Estimated by a model fitted to DFT

* 4H-SiC, chromium at an interstitial site next to phosphorus incorporated on the carbon sublattice (Cr_i–P_C): surrogate DFT-HSE06 (remark: shallow levels aren't counted) (3+/2+) triple donor level below the conduction band 2.58 eV
* Ga1 N1, fluorine at an interstitial site next to sodium incorporated on the gallium sublattice (F_i–Na_Ga): surrogate DFT-HSE06 (remark: shallow levels aren't counted) (0/1−) acceptor level below the conduction band 2.34 eV